Surrogate-model predictions

{"formula": "bismuth(0001)/N-terminated Ti3AlN(001) (antiperovskite type)", "xc": "estimated r2SCAN+rVV10", "remark": "this method has passed no lab check, and failed one on pairs that react", "work of separation [J/m²]": 1.45}
{"formula": "SrTl(100) on top of copper indium diselenide (101)", "xc": "estimated r2SCAN+rVV10", "remark": "this method failed a lab check: work of separation", "work of separation [J/m²]": 1.73}
{"formula": "Nb3S4(10-10) on top of Ca4Sb2O(001)", "xc": "estimated r2SCAN+rVV10", "remark": "this method failed a lab check: work of separation", "work of separation [J/m²]": 1.18}
{"formula": "ZrNi3(0001) on top of vanadium phosphide (10-10)", "xc": "estimated r2SCAN+rVV10", "work of separation [J/m²]": 3.37}